Values estimated by a neural network for materials that may not exist (not simulated directly):

We ran ML-r²SCAN with HSE06 band edges on the Ti₃Cu₄/ZnO (0001) contact (remark: this method failed a lab check) and found that its Schottky barrier to the conduction band is -0.68 eV.
When PdS₂ monolayer contacted by Ta (100) is calculated with ML-r²SCAN+rVV10 with HSE06 band edges (remark: this method failed a lab check), the Schottky barrier to the conduction band is 1.40 eV.
We ran ML-r²SCAN+rVV10 with HSE06 band edges on a CaB₂O₄ (001)/SrMoO₄ (001) junction and found that its valence band offset of CaB₂O₄ with respect to SrMoO₄ is 0.60 eV.
We ran ML-r²SCAN on W and C on each other's sites in Ta2W2C3 (I4/mmm) (charge: 0) and found that its formation energy of a pair of neighbouring anti-site defects is 7.54 eV.
When Mg₃₈TeSe₃₁S₆ (P6̄, no. 174) is calculated with ML-HSE, the predicted band gap is 3.21 eV.
We ran ML-r²SCAN on amorphous Fe69Co21B10 (remark: a learned potential made the glass) and found that its mass density (ρ) is 7.74 g cm⁻³.
When Si₀.₆₄Zr₀.₁₉Al₀.₁₇O₁.₁₈₇N₀.₄₈₅ glass is calculated with ML-r²SCAN+rVV10 (remark: a learned potential made the glass), the Young's modulus (Y) is 124 GPa.
We ran ML-r²SCAN+rVV10 on Ca₃BN₃ (110) grown on MgO₂H₂ (0001) (remark: this method failed a lab check) and found that its interfacial work of separation is 0.73 J/m^2.
When NbOsIr₂ (Cmcm, no. 63) is calculated with ML-r²SCAN, the modulus of rigidity is 195 GPa.
We ran ML-r²SCAN with HSE06 band edges on C on O's site in Hf3TiO8 (P-1) (in the growth that favours it most) (remark: further charges may be stable) and found that its formation energy (EF = Eg/2) is 3.24 eV.
We ran ML-r²SCAN+rVV10 on MoO₃ (100) grown on cubic CaTiO₃ (100) (remark: this method failed a lab check) and found that its interfacial work of separation is 0.54 J/m^2.
When Mo₃Ge (111) grown on SrPd₂ (111), fit 2 is calculated with ML-r²SCAN+rVV10 (remark: this method failed a lab check), the interfacial work of separation is 3.03 J/m^2.
We ran ML-r²SCAN+rVV10 on Zn₁₀Te₃Se₃S₂O₂ (P6₃/mmc, no. 194) and found that its formation energy from the elements is -0.79 eV per atom.
When MoAs₂O₆ (P1̄, no. 2) is calculated with ML-r²SCAN, the εs is 12.1.
When Y₂Rh₃PdIn₂ (P3m1, no. 156) is calculated with ML-r²SCAN, the predicted band gap is 0.00 eV.
We ran ML-r²SCAN with HSE06's shift on (Al₂O₃)₀.₄₀₂(ZrO₂)₀.₄₈₅(Ta₂O₅)₀.₁₁₄ glass (remark: a learned potential made the glass; this method failed a lab check) and found that its predicted Eg (Tauc) is 5.11 eV.
We ran ML-r²SCAN+rVV10 on CdTe (110) grown on Ru (101̄1), fit 3 (remark: this method failed a lab check) and found that its interfacial work of separation is 2.17 J/m^2.
When Rb4CuAuP2 (C2/m) is calculated with ML-r²SCAN, the εs is 11.2.
When Zr2Mo2PdSe8 (P1) is calculated with ML-r²SCAN+rVV10, the modulus of rigidity is 25.2 GPa.
When the (116) surface of ZnGa2 (I4/mmm) is calculated with ML-RPBE, the ΔE_CO* (RPBE) is -0.02 eV.
We ran ML-r²SCAN+rVV10 on WN (0001) grown on RbLaO₂ (0001), fit 2 (remark: this method failed a lab check) and found that its interfacial work of separation is 0.56 J/m^2.
When Cs₂MgTiCdSnO₇ (P1̄, no. 2) is calculated with ML-G0W0 with spin-orbit coupling, the predicted band gap is 5.06 eV.
When a Ra₃Ga₂O₆(11̄0) slab (P1, no. 1) is calculated with ML-r²SCAN+rVV10, the specific surface energy is 0.88 J/m^2.
When the Mo₅Si₃/GaN (0001̄) contact is calculated with ML-r²SCAN with HSE06 band edges (remark: this method failed a lab check), the Schottky barrier to the conduction band is 0.42 eV.
When a Cd₃ZnS₄(100) slab (P4̄3m, no. 215) is calculated with ML-r²SCAN+rVV10, the specific surface energy is 0.78 J/m^2.
We ran ML-r²SCAN+rVV10 on Ta-terminated ε-Fe2N-structured Ta₂N (0001) covered by Rh (001) (remark: this method failed a lab check) and found that its interfacial work of separation is 6.59 J/m^2.
When platinum vacancy (V(Pt)) diffusion in Pt (Fm3̄m, no. 225) (path: the easiest) is calculated with ML-r²SCAN on a learned potential's paths, the migration energy is 1.27 eV.
We ran ML-r²SCAN on a dilute Se solute in Nb (Im-3m) and found that its solution energy relative to the elemental solute is -0.81 eV.
We ran ML-r²SCAN+rVV10 with HSE06 band edges on a SrF₂ (111)/AlF₃ (011̄2) junction and found that its valence band offset of SrF₂ with respect to AlF₃ is 1.71 eV.
When GeS monolayer contacted by ZrC (100) is calculated with ML-r²SCAN+rVV10, the Wad (unrelaxed) is 1.03 J/m^2.
When interstitial O in Y2Ge2O7 (P21/c) is calculated with ML-DD-RSH-CAM (remark: further charges may be stable), the (+1/0) CTL above the VBM is 2.62 eV.
When Y₂MgO (R3̄m, no. 166) is calculated with ML-r²SCAN, the predicted band gap is 0.00 eV.